Formula, Space group, Functional, Result
orthorhombic Ba2Sr7In7Au9, "Imm2, #44", ML-r2SCAN meta-GGA, Drude plasma frequency 2.7 eV
TaIn3, I4/mmm, ML-r2SCAN meta-GGA, Drude plasma frequency 2.3 eV
monoclinic La4Ru2In5, "P2/m, #10", ML-r2SCAN meta-GGA, Drude plasma frequency 3.3 eV
rhombohedral Sr2YCoSbPd2, "R-3m, #166", "ML-r²SCAN+rVV10, from the Fermi surface", directionally averaged Drude plasma energy 2.1 eV
La3SbBi2, Immm, ML-r²SCAN+rVV10, Drude plasma frequency 1.2 eV
tetragonal Ti3TaNi2, "P4/mmm, #123", ML-r2SCAN meta-GGA, Drude plasma frequency 4.0 eV
monoclinic Hf2CuGa2, "C2/m, #12", ML-r2SCAN meta-GGA, Drude plasma frequency 3.4 eV
monoclinic Y2SbGe, "P2_1/m, #11", ML-r2SCAN meta-GGA, Drude plasma frequency 3.1 eV
tetragonal Ca10Y3NbRh4Au2, "P4/mmm, #123", ML-r2SCAN meta-GGA, Drude plasma frequency 2.4 eV
monoclinic La2Ni6As, "C2/m, #12", ML-r2SCAN meta-GGA, Drude plasma frequency 2.6 eV
Na2Ta3S6, R32, ML-r2SCAN meta-GGA, Drude plasma frequency 2.2 eV
trigonal Mn4Ga7GeIr12, "P-3m1, #164", ML-r2SCAN meta-GGA, Drude plasma frequency 3.9 eV
rhombohedral Sc4MgRuGa2, "R-3m, #166", ML-r2SCAN meta-GGA, Drude plasma frequency 2.7 eV
monoclinic Sn3AsTe2, "C2/c, #15", ML-r²SCAN+rVV10, Drude plasma frequency 4.6 eV
orthorhombic CaFe3Rh4, "Pmmm, #47", ML-r2SCAN meta-GGA, Drude plasma frequency 4.1 eV
Cr2Rh2N, R-3m, ML-r2SCAN meta-GGA, Drude plasma frequency 3.5 eV